Surrogate-model predictions

Calculations on a Fe2P-type Pd2Si(10-10)/trigonal Ta2C(10-10) junction with surrogate r2SCAN+rVV10 yield a work of separation (WoS) of 4.74 J m-2.
With surrogate r2SCAN+rVV10, we obtain for a cubic ScAl3(111)/hexagonal K3P(0001) junction (remark: this method failed a lab check: work of separation) a work of separation (WoS) of 0.7 J m-2.
With surrogate r2SCAN+rVV10, we obtain for a face-centered cubic Pd(111)/Cu3Au-type HfIr3(110) junction a work of separation (WoS) of 4.38 J m-2.
Calculations on a cubic TaN(100)/cubic SrTe(100) junction with surrogate r2SCAN+rVV10 (remark: this method failed a lab check: work of separation) yield a work of separation (WoS) of 0.75 J m-2.
Calculations on the Ti(0001)–CrB-structured VB(111) interface with surrogate r2SCAN+rVV10 (remark: this method has passed no lab check, and failed one on pairs that react) yield an interfacial cleavage energy of 5.36 J m-2.
Calculations on Fm-3m Co2MnGe(110) on P63mc PbI2(0001) with surrogate r2SCAN+rVV10 (remark: this method failed a lab check: work of separation) yield a work of separation (WoS) of 0.48 J m-2.
With surrogate r2SCAN+rVV10, we obtain for a B2 TmTl(110)/NaCl-type LiI(110) junction (remark: this method failed a lab check: work of separation) a work of separation (WoS) of 0.63 J m-2.
Calculations on an A15 W(110)/orthorhombic Mo2C(010) junction with surrogate r2SCAN+rVV10 yield a work of separation (WoS) of 5.52 J m-2.
Calculations on an orthorhombic PtGe2(101)/cubic ScNiBi(110) junction with surrogate r2SCAN+rVV10 (remark: this method failed a lab check: work of separation) yield a work of separation (WoS) of 1.93 J m-2.
Calculations on Pm-3m MgAg(100) on I4/mmm In(110) with surrogate r2SCAN+rVV10 yield a work of separation (WoS) of 1.83 J m-2.
Calculations on I4/mmm Na4OI2(001) on P213 RuSi(100) with surrogate r2SCAN+rVV10 yield a work of separation (WoS) of 0.84 J m-2.
Calculations on a rhombohedral KNdS2(0001)/cubic Mg2Sn(111) junction with surrogate r2SCAN+rVV10 yield a work of separation (WoS) of 0.37 J m-2.
Calculations on I4/mmm Gd2BiO2(001) on Pm-3m TlCl(100) with surrogate r2SCAN+rVV10 (remark: this method failed a lab check: work of separation) yield a work of separation (WoS) of 0.96 J m-2.
With surrogate r2SCAN+rVV10, we obtain for a hexagonal Ru(10-10)/tetragonal CdZnTe2(100) [zincblende (110)] junction (remark: this method failed a lab check: work of separation) a work of separation (WoS) of 2.11 J m-2.
With surrogate r2SCAN+rVV10, we obtain for P42/mnm SnO2(110) on F-43m CdSe(110) a work of separation (WoS) of 0.52 J m-2.
Calculations on Fm-3m ThN(100) on F-43m AlSb(110) with surrogate r2SCAN+rVV10 (remark: this method failed a lab check: work of separation) yield a work of separation (WoS) of 1.24 J m-2.